Surrogate-model predictions

monoclinic HfO2 (P21/c), In on Hf's site next to interstitial N
functional: estimated hybrid DFT (HSE06)
remark: shallow levels aren't counted
transition level (2-/4-) above E_v: 3.92 eV

hexagonal GaN, complex of gallium-site hafnium and a vacant gallium site
functional: estimated hybrid DFT (HSE06)
remark: shallow levels aren't counted
double acceptor level (-/2-) above E_v: 1.83 eV

HfZrO4 (Pc), Ta on Hf's site next to interstitial Li, an ordered alloy
functional: ML-estimated hybrid DFT (HSE06)
remark: shallow levels aren't counted
triple acceptor level (2-/3-) above E_v: 5.36 eV

zircon-type HfSiO4, complex of a cobalt interstitial and an iron interstitial
functional: surrogate hybrid DFT (HSE06)
remark: shallow levels aren't counted
triple donor level (3+/2+) above E_v: 2.58 eV

ZrSiO4 (I41/amd), Li on Si's site next to Mg on Zr's site
functional: estimated hybrid DFT (HSE06)
remark: shallow levels aren't counted
double donor level (2+/+) above E_v: 0.01 eV

monoclinic ZrO2, complex of zirconium-site strontium and a chromium interstitial
functional: surrogate hybrid DFT (HSE06)
remark: shallow levels aren't counted
double acceptor level (-/2-) above E_v: 4.36 eV

MgO (Fm-3m), vacancy of Mg next to a vacancy of O
functional: estimated hybrid DFT (HSE06)
remark: shallow levels aren't counted
acceptor level (0/-) above E_v: 3.79 eV

4H-SiC (P6_3mc, No. 186), complex of silicon-site chromium and an iron interstitial
functional: ML-estimated hybrid DFT (HSE06)
remark: shallow levels aren't counted
acceptor level (0/-) above E_v: 2.63 eV

β-Ga2O3 (C2/m, No. 12), complex of oxygen-site tellurium and a lithium interstitial
functional: ML-estimated hybrid DFT (HSE06)
remark: shallow levels aren't counted
transition level (3+/+) above E_v: 1.33 eV

cubic C (Fd-3m, No. 227), complex of a substitutional oxygen atom and a nickel interstitial
functional: surrogate hybrid DFT (HSE06)
remark: shallow levels aren't counted
double donor level (2+/+) above E_v: 0.22 eV

diamond cubic Si (Fd-3m), P on Si's site next to interstitial H
functional: ML-estimated hybrid DFT (HSE06)
remark: shallow levels aren't counted
transition level (2+/0) above E_v: 0.08 eV

cubic GaP, complex of phosphorus-site selenium and a carbon interstitial
functional: ML-estimated hybrid DFT (HSE06)
remark: shallow levels aren't counted
acceptor level (0/-) above E_v: 1.22 eV